rhombohedral Th$_3$N$_4$ (0001)/orthorhombic BaTiO$_3$ (100) heterostructure, lattice match 4 / ML-r2SCAN+rVV10 with HSE06 band edges / barrier height for holes going from Th$_3$N$_4$ to BaTiO$_3$: 2.3 eV